Estimates, from a fitted model

# ML-estimated band-gap energy [eV]; ML-estimated formation enthalpy [eV/atom]; ML-estimated Young's modulus [GPa]; ML-estimated high-frequency dielectric constant
CaZrO0.26S2.74: 2.28, -2.17, 90, 7.1
Pb2HgF6: 4.44, -2.09, 50, 3.11
CuNa2Cl4 [P4/ncc, No. 130]: 2.40, -1.54, 23, 2.76
Zn0.08In0.92N: 1.10, -0.11, 150, 6.9
Eu6CoC2N7 [P21212]: 1.40, -1.03, 90, 7.1
KZn4Bi3O9: 2.68, -1.50, 70, 4.30
Cs2Sc0.12Sb1.88Sn3S10: 2.23, -0.70, 33, 6.0
Co3Na0.8Li0.2Sn2O6: 1.72, -1.49, 100, 5.2